Machine-learning estimates, not calculations

P63/mmc Ru(0001) on Cmcm ZrSi(001) by ML-predicted r2SCAN+rVV10 => interfacial work of separation 4.15 J/m²
face-centered cubic Pb (111)/cubic ScNiSb (110) stack by ML-predicted r2SCAN+rVV10 (remark: this method failed a lab check: work of separation) => interfacial work of separation 1.35 J/m²
cubic GeTe (100)/rhombohedral AlF₃ (11-20) stack by ML-predicted r2SCAN+rVV10 => interfacial work of separation 0.25 J/m²
bcc Cr (111)/wurtzite-derived Mg₂PN₃ (100) stack by ML-predicted r2SCAN+rVV10 (remark: this method failed a lab check: work of separation) => interfacial work of separation 2.25 J/m²
tetragonal WSi₂ (110)/orthorhombic Ag₃Sn (100) stack by ML-predicted r2SCAN+rVV10 => interfacial work of separation 2.14 J/m²
F-43m TbNiSb(100) on Pnnm RuAs2(101) by ML-predicted r2SCAN+rVV10 => interfacial work of separation 2.47 J/m²
body-centered cubic W (111)/cubic perovskite KMgH₃ (110) stack by ML-predicted r2SCAN+rVV10 (remark: this method failed a lab check: work of separation) => interfacial work of separation 1.89 J/m²
C2/c Ta6S(10-1) on R-3m CaCN2(01-12) by ML-predicted r2SCAN+rVV10 (remark: this method failed a lab check: work of separation) => interfacial work of separation 1.07 J/m²